Machine-learning estimates, not calculations

formula, case, method, remark, result
ferroelectric orthorhombic HfO2, single F atom replacing O paired with the C-on-Hf substitution at nearest-neighbour distance, ML-predicted HSE06, shallow levels aren't counted, energy of the +1/-1 transition above the valence band top 4.17 eV
4H-SiC, B-on-Si substitution paired with Ca occupying one C site at nearest-neighbour distance, ML-HSE06, -, "complex binding energy, B_Si(-1) + Ca_C(-1) → B_Si–Ca_C(-2) 1.1 eV"
Si, "Se on the Si site paired with a Si vacancy [-2], diamond-cubic", ML-predicted r2SCAN, -, energy barrier for diffusion (excluding formation) 1.76 eV